Estimates for ideal, clean interfaces

Within ML-estimated r²SCAN+rVV10, R-3m Bi(01-12) on Pm-3m ScRh3(111) is found to have a separation work of 2.49 J m-2.
I-4 Ni3P(110) on I4/mmm Ba2ZnN2(101) was studied in ML-estimated r²SCAN+rVV10 (remark: this method failed a lab check: work of separation), where its separation work equals 0.8 J m-2.